Estimates, from a fitted model

Columns: ML-estimated band gap E_g [electronvolts]; ML-estimated formation enthalpy [eV/atom]
Sm$_{4}$Ti(SO)$_{4}$ = 1.13 -3.02
Cs3Sb1.33Bi0.67Cl9 = 2.81 -1.59
Eu$_{2}$K$_{0.97}$Rb$_{0.03}$BrN$_{2}$ = 1.27 -1.45
SmY2GaSe6 = 1.78 -1.78
Mg0.45Cu0.55Ti2O5 = 2.10 -2.94
Ta<sub>3</sub>CsO<sub>8</sub> = 3.98 -3.00
Cu$_{4}$(ZrS$_{5}$)$_{3}$ = 1.66 -0.92
Zn3Zr2S7 = 1.84 -1.35
Gd$_{2}$ScV$_{0.9}$As$_{0.1}$O$_{7}$ = 3.04 -3.45
MgSnAg$_{2}$S$_{4}$ = 2.17 -0.65
Sr$_{0.45}$Ca$_{0.55}$LaAl$_{3}$O$_{7}$ = 6.15 -3.55
TbAgS$_{2}$ = 2.24 -1.53
Nb$_{0.774}$Ti$_{0.086}$CoSb = 0.45 -0.37
Zr$_{3}$Ag$_{2}$PtF$_{18}$ = 3.34 -2.97
Cs$_{3}$SbCl$_{6}$O$_{12}$ (Fm$\bar{3}$m) = 3.29 -0.68
Rb$_{0.6}$Cs$_{0.4}$F = 9.89 -2.88